Rough figures, taken from calculations and perturbed at random

* InGaZnO4 (P2/m), Li_Zn-W_In complex, an ordered alloy: approximate HSE06 neutral binding energy 2.94 eV
* 4H-SiC, single P atom replacing C immediately neighbouring S at a site normally held by C: approximate HSE06 binding energy (positive if they attract) (Fermi level at mid-gap) -1.03 eV